Estimates, from a fitted model

For each compound: ML-estimated thermal conductivity κ [W m⁻¹ K⁻¹]; ML-estimated enthalpy of formation [eV/atom]; ML-estimated CTE [10⁻⁶/K]; ML-estimated bulk modulus [GPa]
Ba4GdB3MoS12 0.9, -1.5, 14.6, 40.9
Li0.96Na0.04PPbO4 1.5, -2.2, 16.4, 46.2
Te0.1WSe1.9 19, -0.60, 8.2, 52
ordered Sn0.5Ge0.5O2 37, -2.0, 4.7, 223
Si3P4 12, -0.23, 6.2, 69
Ag0.1Te0.9 3.3, 0.00, 19.9, 28.5
Ce3Mn2As6 1.9, -1.1, 15.0, 75
Ba5Al2Sb6 0.9, -1.0, 15.0, 33.4
BaNa6MgSi8O21 1.7, -3.0, 13.2, 62
Ca3.67Nd0.33Bi3 0.80, -1.0, 17.6, 41.3
GaTe2Au 2.2, -0.28, 8.0, 49.9
Ca2MgP2 3.0, -1.2, 13.2, 53
Ag0.4K0.6C2N3 2.1, 0.15, 29.4, 19.7
SrPdF4 2.3, -2.9, 14.0, 66
WS2O6 3.6, -1.5, 20.9, 20.4
CuBiO2 2.1, -1.0, 8.2, 80
Ba5Sn2As6 1.0, -1.0, 13.9, 39.9
Sm9PdAu3I2O24 1.4, -2.5, 10.5, 120
RbGa0.13Al0.87Te2 0.79, -1.0, 29.8, 16.5
Tl0.0075Cu0.7425Ag0.2InTe2 1.8, -0.32, 8.8, 40.4
SnTeS4 1.4, -0.25, 14.2, 27.6
LiY0.8Lu0.2F4 4.5, -4.1, 12.7, 83
BaKP 1.2, -0.9, 20.9, 27.4
Mg3.29As0.71 27, -0.27, 21.8, 44.0